Estimated by a model fitted to DFT

At the estimated r2SCAN+rVV10 level, NiAl(110) on a Nb6C5(110) substrate shows an ideal work of separation of 3.08 J m-2.

According to estimated r2SCAN+rVV10, TaNi2(001) on a HfS2(0001) substrate (remark: this method failed a lab check: work of separation) has an ideal work of separation of 1.56 J m-2.

At the estimated r2SCAN+rVV10 level, Pm-3m PrCd(111) on P63/mmc Ti3SiC2(0001) shows an ideal work of separation of 3.39 J m-2.

At the estimated r2SCAN+rVV10 level, ZrB2(11-20) on a CrB4(101) substrate shows an ideal work of separation of 4.26 J m-2.

At the estimated r2SCAN+rVV10 level, LaTaO4(100) on a SrSnO3(001) substrate shows an ideal work of separation of 1.51 J m-2.

According to estimated r2SCAN+rVV10, a Pt3Sn(111) coating on NbB(111) (CrB type) (remark: this method has passed no lab check, and failed one on pairs that react) has an ideal work of separation of 3.91 J m-2.

At the estimated r2SCAN+rVV10 level, YRh2(100) on a LiTa3O8(110) substrate (remark: this method failed a lab check: work of separation) shows an ideal work of separation of 1.37 J m-2.

At the estimated r2SCAN+rVV10 level, NbAs(001) on a Zr3AlN(021) substrate shows an ideal work of separation of 4.18 J m-2.

At the estimated r2SCAN+rVV10 level, Ta5Si3(110) on a NiAs(10-10) substrate shows an ideal work of separation of 3.53 J m-2.

At the estimated r2SCAN+rVV10 level, Zr(0001) on an AlN(0001)B substrate (remark: this method failed a lab check: work of separation) shows an ideal work of separation of 3.97 J m-2.

At the estimated r2SCAN+rVV10 level, LaRh2(100) on a FeNi(001) substrate shows an ideal work of separation of 3.53 J m-2.

According to estimated r2SCAN+rVV10, TmOI(001) on a Rh2O3(100) substrate has an ideal work of separation of 0.85 J m-2.

At the estimated r2SCAN+rVV10 level, BaMoO3(110) on a LiF(100) substrate (remark: this method failed a lab check: work of separation) shows an ideal work of separation of 0.45 J m-2.

At the estimated r2SCAN+rVV10 level, Ti5Si3(10-10) on a TbMg(100) substrate shows an ideal work of separation of 2.93 J m-2.

According to estimated r2SCAN+rVV10, LuPd(111) on a Ge(111) substrate (remark: this method failed a lab check: work of separation) has an ideal work of separation of 2.34 J m-2.

At the estimated r2SCAN+rVV10 level, Pm-3m Ni3Ge(111) on Pbcn AlTaO4(010) (remark: this method failed a lab check: work of separation) shows an ideal work of separation of 1.26 J m-2.

According to estimated r2SCAN+rVV10, Nb3B2(110) on a MoB(001) substrate has an ideal work of separation of 4.99 J m-2.

At the estimated r2SCAN+rVV10 level, a Ca(001) coating on NiSi2(110) (fluorite type) (remark: this method has passed no lab check, and failed one on pairs that react) shows an ideal work of separation of 2.19 J m-2.

According to estimated r2SCAN+rVV10, Pm-3m TmAu(110) on Fm-3m ThO2(110) (remark: this method failed a lab check: work of separation) has an ideal work of separation of 1.58 J m-2.

According to estimated r2SCAN+rVV10, Mg(10-11) on a Ni3Sn4(100) substrate has an ideal work of separation of 2.15 J m-2.

At the estimated r2SCAN+rVV10 level, GeS(001) on a Cs2PbCl6(110) substrate shows an ideal work of separation of 0.43 J m-2.

According to estimated r2SCAN+rVV10, a Ba(110) coating on Nb2O5(111) (B-type pentoxide type) (remark: this method failed a lab check: a work of adhesion's change between two substrates) has an ideal work of separation of 1.93 J m-2.

At the estimated r2SCAN+rVV10 level, Nb5Se4(100) on a Cu2GeTe3(010) substrate shows an ideal work of separation of 0.44 J m-2.

At the estimated r2SCAN+rVV10 level, PbI2(0001) on an AlInAs2(100) [zincblende (110)] substrate shows an ideal work of separation of 0.2 J m-2.

At the estimated r2SCAN+rVV10 level, an Ir(111) coating on Nb2C(01−12) (anti-CdI2 type) (remark: this method has passed no lab check, and failed one on pairs that react) shows an ideal work of separation of 4.5 J m-2.

At the estimated r2SCAN+rVV10 level, P42/n Zr3Ge(100) on F-43m GaAs(100) (remark: this method failed a lab check: work of separation) shows an ideal work of separation of 3.3 J m-2.

According to estimated r2SCAN+rVV10, TeO2(101) on a BaMg2Bi2(10-11) substrate has an ideal work of separation of 0.89 J m-2.

According to estimated r2SCAN+rVV10, cubic SrZrO3(100) on a ZnGeAs2(100) substrate has an ideal work of separation of 1.23 J m-2.

At the estimated r2SCAN+rVV10 level, a Ni(111) coating on Si-terminated V3Si(111) (A15 type) (remark: this method has passed no lab check, and failed one on pairs that react) shows an ideal work of separation of 4.38 J m-2.

At the estimated r2SCAN+rVV10 level, Pm-3m PrB6(111) on Pnnm NiSb2(010) shows an ideal work of separation of 0.92 J m-2.

At the estimated r2SCAN+rVV10 level, TiB2(10-11) on a Zr3Al3C5(0001) substrate shows an ideal work of separation of 2.52 J m-2.

According to estimated r2SCAN+rVV10, Rb2TeCl6(111) on a CaAgAs(10-10) substrate has an ideal work of separation of 0.97 J m-2.